Calculated results with some random noise added

monoclinic HfO2, Si_{Hf}–Mg_{Hf} pair | approximate HSE06 (remark: the host may rearrange around Mg_Hf–Si_Hf(+1); a lower state of Mg_Hf–Si_Hf(+1) may be missing; the host may rearrange around Mg_Hf(+2)) | complex binding energy for Fermi level at the host's own trapped hole's level (energy cost of separating the pair) 0.74 eV